Estimated by a model fitted to DFT

Formula; Method; Remark; Work of separation [J/m²]
Ce (001)/zircon-structured ScPO4 (100) stack; surrogate r2SCAN+rVV10; this method failed a lab check: a work of adhesion's change between two substrates; 1.17
Fd-3m YRh2(110) on Fm-3m NaBr(110); surrogate r2SCAN+rVV10; this method failed a lab check: work of separation; 0.75